Machine-learning estimates, not calculations

Formula	Theory	Work of separation W_sep [J m⁻²]
TaGe2(10-10)/VN(100) stack	ML-predicted r2SCAN+rVV10	2.14
Ag(100)/HfIr3(100) stack	ML-predicted r2SCAN+rVV10	3.35